ML-DFT (r2SCAN) gives Sc2TaSbO8 (Cmmm) (at 300 K) a LTC along the c-axis of 22.6 W/(m·K).
ML-r2SCAN+U predicts that MgMoO4 (C2/m) (at 300 kelvin) has a LTC along the c-axis of 1.54 W/(m·K).
ML-DFT (r2SCAN) predicts that NiP2O6 (C2/c) (at 300 kelvin) has a LTC along the c-axis of 7.9 W/(m·K).
ML-DFT (r2SCAN) gives CaCu(CO3)F2 (Pbcm) (at 300 kelvin) a LTC along the c-axis of 2.19 W/(m·K).
ML-DFT (r2SCAN) gives CaMgAsF (P4/nmm) (at 300 kelvin) a LTC along the c-axis of 2.49 W/(m·K).
ML-r2SCAN+rVV10 predicts that Ba2Se3 (P21/m) (at 300 K) has a LTC along the c-axis of 0.59 W/(m·K).
ML-DFT (r2SCAN) predicts that C3H5N9O3 (P21) (at 300 kelvin) has a LTC along the c-axis of 1.93 W/(m·K).
ML-r2SCAN+rVV10 predicts that Hf2WS3Cl4O2 (Iba2) (at 300 kelvin) has a LTC along the c-axis of 0.71 W/(m·K).
ML-DFT (r2SCAN) predicts that LaMg2TaN4 (Pmn21) (at 300 kelvin) has a LTC along the c-axis of 8.7 W/(m·K).
ML-DFT (r2SCAN) predicts that KHf2V3O12 (R-3c) (at 300 kelvin) has a LTC along the c-axis of 1.01 W/(m·K).
ML-r2SCAN+U predicts that SrGaAuO3 (P2/c) (at 300 K) has a LTC along the c-axis of 3.9 W/(m·K).
ML-r2SCAN+rVV10 predicts that Ti2GeSe6 (P4) (at 300 kelvin) has a LTC along the c-axis of 1.61 W/(m·K).
ML-DFT (r2SCAN) gives LaSCl (Pnma) (at 300 K) a LTC along the c-axis of 2.09 W/(m·K).
ML-r2SCAN+rVV10 gives Sr3Y2USb6 (C2/m) (at 300 K) a LTC along the c-axis of 5.6 W/(m·K).
ML-DFT (r2SCAN) predicts that Si(PO4)F (Pnma) (at 300 kelvin) has a LTC along the c-axis of 11.4 W/(m·K).
ML-r2SCAN+rVV10 gives Ge2InAlSe5 (Cmc21) (at 300 kelvin) a LTC along the c-axis of 0.68 W/(m·K).
ML-r2SCAN+rVV10 gives Rb3Au2IBr3 (Ccce) (at 300 K) a LTC along the c-axis of 0.38 W/(m·K).
ML-r2SCAN+U gives Co10Mn3O16 (R-3m) (at 300 kelvin) a LTC along the c-axis of 20.3 W/(m·K).
ML-r2SCAN+U predicts that RbPuF4 (Pnma) (at 300 kelvin) has a LTC along the c-axis of 1.37 W/(m·K).
ML-r2SCAN+rVV10 gives La3AsTe6 (Cmc21) (at 300 K) a LTC along the c-axis of 0.90 W/(m·K).
ML-r2SCAN+U gives ZnFe2(AsO4)2(OH)2 (P-1) (at 300 kelvin) a LTC along the c-axis of 3.23 W/(m·K).
ML-DFT (r2SCAN) predicts that LaMnSbO (P4/nmm) (at 300 kelvin) has a LTC along the c-axis of 3.40 W/(m·K).
ML-DFT (r2SCAN) predicts that AsBO4 (I41/amd) (at 300 kelvin) has a LTC along the c-axis of 37 W/(m·K).
ML-r2SCAN+rVV10 gives CsSmS2 (R-3m) (at 300 K) a LTC along the c-axis of 2.60 W/(m·K).